These calculated values have been blurred a little, so none is exact.

The transition level above valence band (-3/-4) obtained with approximate HSE06 for N on O's site next to a vacancy of La in rhombohedral LaAlO3 (R-3c) is about 2.7 eV.
Approximate HSE06 | F on O's site next to N on O's site in theta-Al2O3 (C2/m) | transition level above valence band (0/-2) | about 6.60 eV
The approximate HSE06 transition level above valence band (-2/-3) for the (P(S) + Ti(Mo)) complex in 2H-moly disulfide (P6_3/mmc, hexagonal) (remark: P_S–Ti_Mo(-3) may not be converged) is about 1.07 eV.
Evaluating the transition level above valence band (-1/-3) for the (v(O) + H(i)) complex in α-aluminum(III) oxide (R-3c, rhombohedral) with approximate PBE0 gives 7.59 eV.
We report the approximate r²SCAN transition level above valence band (+1/0) for the (B(Ga) + Ga(As)) complex in gallium monoarsenide (remark: B_Ga–Ga_As can rearrange into a lower defect) as 0.21 eV.
For a vacancy of Al next to a vacancy of N in wurtzite AlN (P63mc) (remark: at or just beyond a band edge in HSE06), approximate r²SCAN gives the transition level above valence band (-2/-3) as about 5.59 eV.
In the approximate HSE06 description of Si on Al's site next to Sr on La's site in rhombohedral LaAlO3 (R-3c), the transition level above valence band (+1/0) is about -0.32 eV.
This section concerns Ga on Si's site next to interstitial Li in alpha-quartz SiO2 (P3221) (remark: Ga_Si–Li_i can rearrange into a lower defect), whose transition level above valence band (+1/0) in approximate r²SCAN is about -0.09 eV.
For the point defect As(C) in diamond (carbon), the transition level above valence band (+1/0) expected from approximate r²SCAN is about 3.8 eV.
For the transition level above valence band (-1/-2) for the (v(O) + v(O)) complex in theta-aluminum(III) oxide (remark: at or just beyond a band edge in HSE06), the approximate HSE06 value is 6.7 eV.
